Estimates, from a fitted model

Nd₀.₉Y₀.₁CoO₂.₉₈₂ shows an ML-estimated heat of formation of around -2.63 eV/at.. Na2TaAgSe4 shows an ML-estimated band gap of around 1.79 eV. K₃InO₃ shows an ML-estimated heat of formation of around -1.69 eV/at.. ScP₅ shows an ML-estimated band gap of around 0.63 eV.